Learned estimates of DFT results

ML-r2SCAN run on Li4Be3(PO4)3Cl in P-3m1 finished: mh* = 7 m_0
ML-HSE06 with spin-orbit coupling where it matters, averaged at 300 K, over all directions run on Zn2SnSiAs4 in I-4 finished: average hole effective mass (HSE06) = 0.4 m_0